Rough figures, taken from calculations and perturbed at random

{"compound": "wurtzite gallium(III) nitride", "space_group": "P63mc, No. 186", "system": "Fe_Ga-Li_Ga", "method": "approximate DFT-HSE06", "pairing energy for Fermi level in the middle of the gap (isolated defects minus complex) [eV]": -0.07}
{"compound": "beta-gallia", "space_group": "C2/m, No. 12", "system": "Al_Ga-V_Ga", "method": "approximate DFT-HSE06", "remark": "Al_Ga–v_Ga(+1) can rearrange into a lower defect; Al_Ga–v_Ga can rearrange into a lower defect; v_Ga(+1) can rearrange into a lower defect; the host may rearrange around v_Ga(+1); v_Ga can rearrange into a lower defect", "pairing energy for Al_Ga[0] + V_Ga[+] -> (Al_Ga–V_Ga)[+] (isolated defects minus complex) [eV]": -0.92}
{"compound": "baddeleyite (zirconium oxide)", "system": "Ge_Zr-N_O", "method": "approximate DFT-HSE06", "pairing energy for Ge_Zr[0] + N_O[4+] -> (Ge_Zr–N_O)[4+] (isolated defects minus complex) [eV]": 1.42}
{"compound": "corundum (aluminium oxide)", "system": "Ga_Al-V_O", "method": "approximate DFT-HSE06", "pairing energy for Ga_Al[0] + V_O[2+] -> (Ga_Al–V_O)[2+] (isolated defects minus complex) [eV]": 0.48}
{"compound": "HZO", "space_group": "Pc, No. 7", "system": "Ta_Hf-H_i, an ordered alloy", "method": "approximate DFT-HSE06", "pairing energy for neutral defects (isolated defects minus complex) [eV]": 2.36}